Neural-network predictions for known or invented materials (not simulated directly)

Li3(O2)F (P63/mmc), (10-10) surface by ML-r²SCAN → ionization potential 3.88 eV
hexagonal CsEuO2 (P63/mmc, No. 194) by ML-r²SCAN → effective mass of holes 3.01 m_0
tetragonal Cd2TeSe (P-4m2, No. 115), cadmium-site europium (Eu_Cd) by an ML model of the study of a defect (r2SCAN+rVV10, against HSE06's band edges) (remark: further charges may be stable) → defect formation energy E_f (EF at midgap, most favorable chemical potentials) 1.23 eV
amorphous K70In30 oxide by ML-r2SCAN+rVV10 (remark: a learned potential made the glass) → E-modulus 35.3 GPa
La2O2S(0001) [P-3m1]/ZnGa2O4(100) [Fd-3m] heterojunction by ML-r2SCAN+rVV10 with HSE06 band edges → band offset VBM(La2O2S) − VBM(ZnGa2O4) 1.74 eV
NaZr3FeO5 (Cmm2) by ML-r²SCAN → heat of formation -2.70 eV atom⁻¹
Rb2Ge2Se5 (P-43m), (211) surface, from the bulk band edges by ML-HSE06 → ionization potential 5.82 eV
Na2ThBr6 (Amm2) by ML-r2SCAN+rVV10 → average electron effective mass 17.1 m_0
a-Si7Sb64Te19S10 (at.%) by ML-r2SCAN+rVV10 (remark: a learned potential made the glass) → dens. 5.54 g/cc
Ni2In on top of BeTe(001) by ML-r²SCAN → interface energy per unit area 0.37 J m⁻²
Au3Pb3Bi4 (P4/m), (112) surface by ML-r²SCAN → work function φ 4.07 eV
orthorhombic Cs2CoPbSe4 (Fddd, No. 70) by ML-r2SCAN+rVV10 → heat of formation -0.78 eV atom⁻¹
monoclinic LaBiGeO5 (C2/c, No. 15) by ML-r²SCAN → optical dielectric constant 4.43
tetragonal ZnIn2GaRu8(213) surface (I4/mmm, No. 139) by ML-r²SCAN → E_surf 1.81 J m⁻²
tetragonal Ba3SrTi4O12 (I4mm, No. 107), titanium-site indium (In_Ti) by an ML model of the study of a defect (r2SCAN, against HSE06's band edges, with one trapped carrier's self-interaction removed) (remark: further charges may be stable) → defect formation energy E_f (EF at midgap, most favorable chemical potentials) 0.00 eV
rhombohedral Mg3Sn(CO3)4 (R32, No. 155), at 300 K by ML-r²SCAN → lattice thermal conductivity κl in the absence of isotopic disorder 2.69 W m⁻¹ K⁻¹